{"compound": "tetragonal Ca2Au4SiSn3", "space_group": "P-4m2", "method": "ML-r2SCAN", "unscreened plasma energy of free electrons [eV]": 5.15}
{"compound": "tetragonal BaPdMn3", "space_group": "I-4m2", "method": "ML-r2SCAN", "unscreened plasma energy of free electrons [eV]": 2.27}
{"compound": "orthorhombic Sc4FCu3", "space_group": "Pmmm", "method": "ML-r2SCAN", "unscreened plasma energy of free electrons [eV]": 3.85}
{"compound": "Ca9In8Sn7Pd4Au14", "space_group": "C2/m", "method": "ML-r2SCAN", "unscreened plasma energy of free electrons [eV]": 3.98}